Estimates from a network trained on simulations for known or invented materials:

With ML-r²SCAN+rVV10 with HSE06 band edges, we obtain for a RbLuSe₂ (101̄4) [R3̄m]/ZnTe (110) [F4̄3m] stack a valence band step from the substrate to the film of -0.35 eV.